These calculated values have been blurred a little, so none is exact.

Modelling 1L tin selenide contacted by indium (101) with approximate r2SCAN+rVV10, one finds that the work of separation without relaxation is 0.63 J m⁻².
For PbO on BiITe (remark: this method failed a lab check: barrier for holes), approximate r2SCAN+rVV10 with HSE06 band edges gives the band offset VBM(BiITe) − VBM(PbO) as -0.47 eV.
System: a substitutional Mg impurity at the Si site paired with a substitutional F impurity at the O site (MgSi–FO) in quartz (silicon dioxide) (P3221) (remark: the host may rearrange around F_O(0); the host may rearrange around Mg_Si(0)); functional: approximate DFT-HSE06; binding energy Eb (neutral defects, > 0 is attractive): about 6.8 eV.
For C for Si in plane 3 (site 2, with 2 Ge and 2 Si as neighbours) at a contact of amorphous Ti0.62(Si,Ge)0.38 on Si0.5Ge0.5, sample 1, approximate r2SCAN (Ansatz, on VASP's structure, k points: 4) gives the ΦBn shift as about 0.00 eV.
Evaluating the three-dimensional migration energy for Hf diffusing interstitially in zinc telluride (ZnTe) (singly positive, unpaired electrons: 3) (remark: The search reached its limit of time before it had tried every likely hop, so a lower path is likelier than usual; If the spin changes on the way, to 1 unpaired electrons, the barrier in r2SCAN could be as low as 0.99 eV) with approximate DFT-HSE06 gives about 2.3 eV.
When N in place of Ge or Si at the interface of Ge on Si(001) (1.69×10¹⁴ per cm²) (remark: another sort of site lies lower) is treated with approximate DFT-r2SCAN, the partitioning energy (bulk Ge minus bulk Si) is 0.5 eV.
